crystal & symmetry & functional & remark & predicted band gap [eV] \\
\hline
In2MnSb3SeTe & No. 160 & ML-HSE06 & - & 0.3 \\
KBaVO4 & Pnma & ML-GW (G0W0 from r²SCAN) & - & 6.7 \\
B6Cs2H24LiTb & No. 202 & ML-HSE06 & 4f levels left out & 6.5 \\
LaSc3Te6 & No. 11 & ML-HSE06 & - & 0.5 \\
NaSc2TaN4 & Fmm2 & ML-HSE06 & - & 1.6 \\
ClMgO2Sb & No. 4 & ML-HSE06 & - & 4.4 \\
Zn2SnSiAs4 & I-4 & ML-GW (G0W0 from r²SCAN) & - & 1.4 \\
GeO & No. 44 & ML-DD-r²SCANH & - & 3.3 \\
AsS3Sc3 & No. 12 & ML-G0W0 with spin-orbit coupling & - & 0.9 \\
GeS4Tl2Zn & No. 121 & ML-HSE06 & - & 1.4 \\
Br2Cl2S3 & No. 4 & ML-HSE06 & - & 2.8 \\
BiHHf3 & No. 221 & ML-HSE06 & - & 0.0 \\
CaMg3Se16Zn12 & No. 119 & ML-HSEsol & - & 2.5 \\
H12C11Br2N3Cl2 & No. 15 & ML-HSE06 & - & 2.0 \\
Mn2Ni4O23Sr8Y3 & No. 115 & ML-HSE06 & - & 0.0 \\
CoGe2Se2SnTe2 & No. 58 & ML-HSE06 & - & 0.0 \\